All values below are estimates from a machine-learned model of what the named method would give, not calculations or measurements. Some random noise has been added.

For the TiN(001)-on-LaAlO3(11-20) (rhombohedral perovskite structure) interface carrying an amount of H equivalent to 1/2 ML (remark: this method failed a lab check: a work of adhesion's change between two substrates), estimated r2SCAN+rVV10 gives the work of adhesion (energy per area to part the interface into relaxed surfaces, leaving the impurity where the energy is lower) as about 0.2 J/m².
Within estimated r2SCAN+rVV10, the interfacial work of separation for an overlayer of Rh(001) on β-gallia-type Ga2O3(100) with S at 14.2 atoms per nm² at the buried interface (remark: this method failed a lab check: a work of adhesion's change between two substrates) comes to 0.6 J/m2.
The estimated r2SCAN number for the work of separation after relaxation of the Pb(001)/X2 oxyorthosilicate-type Y2SiO5(001) interface with S at a dose of 7.6e14 cm^-2 (remark: not checked against measurements) is 0.8 J/m2.
Using estimated r2SCAN, we find that the relaxed work of separation (cost per unit area of detaching the film, with the impurity on the more favourable face) for the Ru(0001)/Si-ended X1 oxyorthosilicate-type La2SiO5(010) interface after the addition of Cl at a coverage of 0.50 ML (remark: not checked against measurements) is 0.3 J/m².
Estimated r2SCAN+rVV10 relaxed work of separation (impurity left on the energetically preferred surface) for the Sn(100)/Ti-ended Ti5Si3(0001) (Mn5Si3 structure) boundary decorated with 2.8 atoms of F per square nanometre (remark: this method has passed no lab check, and failed one on pairs that react): 1.6 J/m2.
When an overlayer of Cu3Au(111) on tetragonal zirconia-type ZrO2(101) with O at a coverage of 0.30 ML at the buried interface (remark: this method failed a lab check: a work of adhesion's change between two substrates) is treated with estimated r2SCAN+rVV10, the work of separation (relaxed, with the impurity staying on whichever surface gives the lower energy) is 1.2 J/m².
Estimated r2SCAN relaxed work of separation (cost per unit area of detaching the film, with the impurity on the more favourable face) for CuAu(101)/4H-type SiC(10-10) with H at a dose of 1.2e15 cm^-2 between film and substrate (remark: not checked against measurements): 0.15 J/m2.
Within estimated r2SCAN, the relaxed separation work (lower of the values for leaving the impurity on the film or on the substrate) for an overlayer of TiAl(101) on Ti-ended 211 MAX-type Ti2SnC(0001) with S impurities at 5.8e14 cm⁻² at the buried interface (remark: not checked against measurements) comes to 1.7 J/m2.
Using estimated r2SCAN, we find that the work of separation after relaxation for Ti-ended Mn5Si3-type Ti5Si3(0001) covered first with 1.3e15 S atoms per square centimetre and then with Sn(100) (remark: not checked against measurements) is 0.3 J/m2.
We consider the Au(001)-on-zircon-type ZrSiO4(101) interface carrying F at 0.82 monolayer coverage (remark: this method failed a lab check: a work of adhesion's change between two substrates), for which the estimated r2SCAN+rVV10 relaxed work of separation (cost per unit area of detaching the film, with the impurity on the more favourable face) is 1.82 J/m2.
Going by estimated r2SCAN, the separation energy per unit area (after relaxation, impurity kept on the side that minimizes the energy) for the Sc(0001)/TiSi-ended Ti5Si3(0001) (Mn5Si3 structure) stack with O impurities at 1.0e15 cm⁻² between the layers (remark: not checked against measurements) should be 1.8 J/m2.
Next is a film of Y(0001) on MoB(112) (α-MoB structure) with Cr at a dose of 5.2e14 cm^-2 at the interface (remark: not checked against measurements), where estimated r2SCAN puts the work of separation (relaxed, with the impurity staying on whichever surface gives the lower energy) at 3.2 J/m².
The estimated r2SCAN data give the relaxed film-substrate work of separation for the Zn(0001)/C-ended WC(0001) (tungsten carbide structure) interface after the addition of 3.9e14 atoms/cm² of H (remark: not checked against measurements) as about 2.3 J/m2.
Here the interfacial work of separation (both surfaces relaxed, impurity retained by the one that binds it more strongly) for the interface between Bi(0001) and YB6(111) (calcium hexaboride structure) containing S at 0.43 monolayer coverage (remark: this method has passed no lab check, and failed one on pairs that react) is given by estimated r2SCAN+rVV10 as 0.40 J/m².
At the estimated r2SCAN level, the relaxed work of separation for Ti-ended Mn5Si3-type Ti5Si3(10-11) coated with Cu(111), with N at 5.7 atoms per nm² at the boundary (remark: not checked against measurements) is 1.60 J/m².
The relaxed work of separation obtained with estimated r2SCAN for an overlayer of Nb(110) on CaF2(111) (fluorite structure) with N at 12.6 atoms per nm² at the buried interface (remark: not checked against measurements) is about 0.5 J/m2.
Our estimated r2SCAN+rVV10 estimate of the relaxed work of separation (impurity left on the energetically preferred surface) for Ta(110) on δ-MoN-type MoN(10-10) with O at 0.56 monolayer coverage where the two meet (remark: this method has passed no lab check, and failed one on pairs that react) is about 1.8 J/m2.
Note on Cr(110) bonded to sinoite-type Si2N2O(110) with 0.83 ML of Cl in between (remark: this method failed its lab check): work of adhesion (energy per area to part the interface into relaxed surfaces, leaving the impurity where the energy is lower) with estimated r2SCAN+rVV10 is about 0.6 J/m2.
